Values estimated by a neural network for materials that may not exist (not calculations):

## KCuZrTe2Se (Cmcm)
ML-r²SCAN+rVV10 results
DOS at EF: 0.0239 per eV per atom

## Mg-Rh-Ti compound MgRh2Ti4 (P4_2/mnm)
ML-r2SCAN results
DOS at EF: 0.656 per eV per atom

## La3Co2Ga2N3 (lanthanum cobalt gallium nitride) (I4/mmm)
ML-r2SCAN results
DOS at EF: 0.356 per eV per atom

## Zr4Sc3TaCo4Ni4 (F-43m)
ML-r2SCAN results
DOS at EF: 0.633 per eV per atom

## W3Si2Ir3 (Immm)
ML-r2SCAN results
DOS at EF: 0.367 per eV per atom

## La2TcMo2Ru3O6 (P3m1)
ML-r2SCAN results
DOS at EF: 0.304 per eV per atom

## NiPt8Ga2 (C2/m)
ML-r2SCAN results
DOS at EF: 0.75 per eV per atom

## PtCuAu (I4mm)
ML-r2SCAN results
DOS at EF: 0.382 per eV per atom